A fitted model's guesses for possibly hypothetical materials (not first-principles results).

When ZnNiTiO(PO4)2 (Pnma) is calculated with ML-r2SCAN+U, the hole density of states mass is 5.4 m_e.